According to ML-r²SCAN, GdLu3H28C8S4O32 in P2_1/c has a predicted band gap of 4.55 eV.
At the ML-r²SCAN level, GdFe4Pd in F-43m shows a predicted band gap of 0.00 eV.
At the ML-r²SCAN level, Bi7ScSb8O32 in C2 shows a predicted band gap of 3.16 eV.
According to ML-r2SCAN+rVV10, Ce4N2Te3 in Pnma has a predicted band gap of 0.13 eV.
At the ML-r2SCANh level, okayamalite (Ca2SiB2O7) shows a predicted band gap of 7.43 eV.
According to ML-r²SCAN, MgZr12Sc12Al6Ag3 in F-43m has a predicted band gap of 0.00 eV.
According to ML-r²SCAN, strontium nitrate in Pa-3 has a predicted band gap of 4.33 eV.
At the ML-r²SCAN level, cadmium gallate in P6/m shows a predicted band gap of 2.20 eV.
According to ML-r²SCAN, Mg17Ge11Pb in Cm has a predicted band gap of 0.00 eV.
According to ML-r2SCAN+rVV10, La3Al2Se7 in P3 has a predicted band gap of 1.50 eV.
According to ML-r²SCAN, Ba3Mg3Nb2V2O16 in P-3m1 has a predicted band gap of 3.16 eV.
According to ML-r²SCAN, BeIn2ZrO6 in P3_121 has a predicted band gap of 2.95 eV.
According to ML-r²SCAN, GaGe8As in R3m has a predicted band gap of 0.27 eV.
At the ML-r2SCANh level, LuBi7Ti16O44 in P1 shows a predicted band gap of 3.57 eV.
According to ML-r²SCAN, Ti3Al3Zn2Ga7 in P-62m has a predicted band gap of 0.00 eV.
According to ML-r²SCAN, Pd14AlSn in P4/mmm has a predicted band gap of 0.00 eV.